Estimated by a model fitted to DFT

crystal	system	theory	remark	(−/2−) double acceptor level above the valence band [eV]
monoclinic hafnium(IV) oxide	Ag_{Hf}–Ba_{Hf} center	ML-predicted DFT-HSE06	shallow levels aren't counted	1.81